Predictions of a model fitted to DFT for real and hypothetical materials:

With ML-r²SCAN, quasi-harmonic to first order, we obtain for Zr2Mn3Ge (P63/mmc) a r2SCAN-calculated average linear thermal expansivity at T = 300 K of 11.7 ×10⁻⁶ K⁻¹.

Calculations on TaPdPt2 (I4/mmm) with ML-r2SCAN meta-GGA yield a direction-averaged coefficient of linear thermal expansion (CLTE) at 300 K of 8.2 ×10⁻⁶ K⁻¹.

Calculations on (NF3)(CF4) (Cm) with ML-r²SCAN, quasi-harmonic to first order yield a r2SCAN-calculated average linear thermal expansivity at T = 300 K of 34.9 ×10⁻⁶ K⁻¹.

With ML-r²SCAN, quasi-harmonic to first order, we obtain for Ti4Ta2O13 (C2/m) a r2SCAN-calculated average linear thermal expansivity at T = 300 K of 4.3 ×10⁻⁶ K⁻¹.